Note: every value here is a machine-learned estimate of the named method's result; none was calculated or measured. Some random noise has been added.

For Cl on Ge's site next to H on Ge's site in diamond-cubic Ge (Fd-3m), we find the ML-predicted HSE06 binding energy (positive if bound) for neutral pair from neutral constituents to be 1.79 eV.
For an extra boron atom between lattice sites held at the dopant-decorated vacancy SV in Si, we find the ML-predicted HSE06 interstitial detachment energy (cost of moving the added interstitial far from the cluster, all species neutral) to be 5.9 eV.
[ML-predicted HSE06] The incremental binding energy (separate cluster and interstitial minus the combined complex, all neutral) for a dopant-vacancy complex of composition C3V in diamond-cubic Ge after capturing interstitial iron is 3.63 eV.
In ML-predicted HSE06, the neutral-interstitial binding energy associated with a vacancy decorated with three N on adjacent substitutional sites in diamond-cubic Ge (Fd-3m) after capturing interstitial molybdenum is 2.62 eV.
The overall cluster binding energy (all species neutral, positive when more stable than the fully separated parts) that ML-predicted HSE06 assigns to the GeZn3V cluster in diamond cubic Si (Fd-3m) is about 5.87 eV.
Using ML-predicted HSE06, we find that the total cluster binding energy for a monovacancy with two Si and two S substituted in its first shell in diamond-cubic Ge (Fd-3m) (remark: all defects neutral) is about 4.3 eV.
Q: What is the ML-predicted HSE06 total binding energy (energy released on assembling the neutral cluster from isolated neutral defects) for a vacancy whose nearest neighbours include two Al and two As in diamond-cubic Ge (Fd-3m)? A: 4.07 eV.
According to ML-predicted HSE06, the complex binding energy (positive if bound) for neutral defects for a Ru–Mo defect pair (Ru_i–Mo_i) in diamond cubic silicon equals 0.8 eV.
Evaluating the binding energy (positive if they attract) (between neutral defects) for Be on Ge's site next to Ru on Si's site in zinc-blende SiGe (F-43m, an ordered alloy) with ML-predicted HSE06 gives 0.5 eV.
